{"compound": "glassy B0.38Si0.32C0.3 (density 2.550 g/cm³)", "method": "ML-r2SCAN+rVV10", "remark": "a learned potential made the glass", "modulus of elasticity in tension [GPa]": 239}
{"compound": "glassy Zr0.67La0.33OxNy (N/(N+O) = 0.4)", "method": "ML-r2SCAN+rVV10", "remark": "a learned potential made the glass", "modulus of elasticity in tension [GPa]": 112}
{"compound": "glassy Hf0.9Al0.1OxNy (N/(N+O) = 0.51)", "method": "ML-r2SCAN+rVV10", "remark": "a learned potential made the glass", "modulus of elasticity in tension [GPa]": 168}
{"compound": "glassy Nb0.37Ta0.32Zr0.31O2.345", "method": "ML-r2SCAN+rVV10", "remark": "a learned potential made the glass", "modulus of elasticity in tension [GPa]": 92}
{"compound": "glassy S63Sb23Te14", "method": "ML-r2SCAN+rVV10", "remark": "a learned potential made the glass", "modulus of elasticity in tension [GPa]": 18.5}
{"compound": "glassy Ge4Sb25Se71", "method": "ML-r2SCAN+rVV10", "remark": "a learned potential made the glass", "modulus of elasticity in tension [GPa]": 18.0}
{"compound": "glassy Al0.36Mg0.32Zr0.19Si0.13O1.5", "method": "ML-r2SCAN+rVV10", "remark": "a learned potential made the glass", "modulus of elasticity in tension [GPa]": 125}
{"compound": "glassy Si0.84Al0.16OxNy (N/(N+O) = 0.06)", "method": "ML-r2SCAN+rVV10", "remark": "a learned potential made the glass", "modulus of elasticity in tension [GPa]": 82}